Approximate values from a learned model for real and hypothetical materials:

Calculations on Pd3Ge2 in Cmcm, orthorhombic with ML-DFT (r2SCAN) yield a plasma frequency ωp of 5.06 eV.